Estimated by a model fitted to DFT

With ML-predicted DFT-HSE06, we obtain for the Sn-F pair (Sn(C)–F(C)) in C (Fd-3m) (remark: shallow levels aren't counted) a transition level above valence band (+2/+1) of 0.65 eV. With ML-estimated DFT-HSE06, we obtain for the Li-C pair (Li(Hf)–C(O)) in monoclinic HfO2 (remark: shallow levels aren't counted) a transition level above valence band (-1/-2) of 4.02 eV. Calculations on the N-Ag pair (N(i)–Ag(Si)) in Si-I with estimated DFT-HSE06 (remark: shallow levels aren't counted) yield a transition level above valence band (+1/0) of 0.21 eV. With ML-predicted DFT-HSE06, we obtain for interstitial H next to interstitial Li in alpha-Al2O3 (R-3c) (remark: shallow levels aren't counted) a transition level above valence band (0/-2) of 8.09 eV. With ML-estimated DFT-HSE06, we obtain for P on O's site next to Te on O's site in cubic Sc2O3 (Ia-3) (remark: shallow levels aren't counted) a transition level above valence band (+1/-1) of 3.23 eV. With ML-DFT-HSE06, we obtain for the W-Mg pair (W(Zr)–Mg(Zr)) in baddeleyite (ZrO2) (remark: shallow levels aren't counted) a transition level above valence band (+2/0) of 0.98 eV. With ML-predicted DFT-HSE06, we obtain for the N-Ti pair (N(i)–Ti(C)) in 4H-SiC (remark: shallow levels aren't counted) a transition level above valence band (+3/+2) of 0.13 eV. With ML-estimated DFT-HSE06, we obtain for the Mn-Be pair (Mn(i)–Be(Si)) in beta-Si3N4 (P63/m) (remark: shallow levels aren't counted) a transition level above valence band (+2/+1) of 0.39 eV. Calculations on the Na-Co pair (Na(i)–Co(i)) in HfZrO4 (Pc) (alloy in an ordered configuration) with estimated DFT-HSE06 (remark: shallow levels aren't counted) yield a transition level above valence band (+5/+4) of 0.62 eV. Calculations on the Ni-Cu pair (Ni(i)–Cu(Zn)) in zinc-blende ZnS with estimated DFT-HSE06 (remark: shallow levels aren't counted) yield a transition level above valence band (+1/0) of 1.07 eV. With ML-estimated DFT-HSE06, we obtain for the O-vacancy pair (O(i)–V(Ga)) in α-GaN (remark: shallow levels aren't counted) a transition level above valence band (+1/0) of 1.02 eV. With ML-predicted DFT-HSE06, we obtain for the N-Ru pair (N(i)–Ru(Si)) in zinc-blende SiGe (F-43m) (alloy in an ordered configuration) (remark: shallow levels aren't counted) a transition level above valence band (+1/0) of 0.62 eV. With surrogate DFT-HSE06, we obtain for the Zn-In pair (Zn(Al)–In(Al)) in w-AlN (remark: shallow levels aren't counted) a transition level above valence band (+1/0) of 0.11 eV. With estimated DFT-HSE06, we obtain for the Ti-Ta pair (Ti(W)–Ta(W)) in 2H-WSe2 (remark: shallow levels aren't counted) a transition level above valence band (0/-1) of 0.13 eV. With ML-estimated DFT-HSE06, we obtain for Fe on Ga's site next to P on O's site in beta-Ga2O3 (C2/m) (remark: shallow levels aren't counted) a transition level above valence band (+4/+3) of 1.59 eV. Calculations on the Y-C pair (Y(Hf)–C(O)) in zircon-type HfSiO4 with ML-predicted DFT-HSE06 (remark: shallow levels aren't counted) yield a transition level above valence band (+5/+3) of 2.08 eV. Calculations on interstitial F next to interstitial Fe in alpha-quartz SiO2 (P3221) with ML-DFT-HSE06 (remark: shallow levels aren't counted) yield a transition level above valence band (0/-1) of 5.52 eV. With ML-DFT-HSE06, we obtain for the Cr-N pair (Cr(i)–N(Ge)) in diamond-cubic Ge (remark: shallow levels aren't counted) a transition level above valence band (+1/0) of 0.37 eV. Calculations on the Nb-Mn pair (Nb(Ti)–Mn(Ti)) in rutile TiO2 (P42/mnm) with surrogate DFT-HSE06 (remark: shallow levels aren't counted) yield a transition level above valence band (+2/+1) of 0.78 eV. With ML-estimated DFT-HSE06, we obtain for the Cu-Sc pair (Cu(i)–Sc(Zn)) in cubic ZnSe (remark: shallow levels aren't counted) a transition level above valence band (+2/0) of 1.85 eV. With ML-estimated DFT-HSE06, we obtain for the Cu-C pair (Cu(i)–C(N)) in h-BN (remark: shallow levels aren't counted) a transition level above valence band (+1/0) of 1.95 eV. With ML-DFT-HSE06, we obtain for the Cr-Ta pair (Cr(i)–Ta(Zn)) in wurtzite ZnO (P63mc) (remark: shallow levels aren't counted) a transition level above valence band (+3/+2) of 1.71 eV. Calculations on the Te-Mo pair (Te(O)–Mo(In)) in bixbyite In2O3 with surrogate DFT-HSE06 (remark: shallow levels aren't counted) yield a transition level above valence band (+7/+5) of 0.05 eV. With ML-predicted DFT-HSE06, we obtain for the C-Nb pair (C(i)–Nb(Ga)) in zinc-blende GaAs (remark: shallow levels aren't counted) a transition level above valence band (+1/0) of 0.61 eV.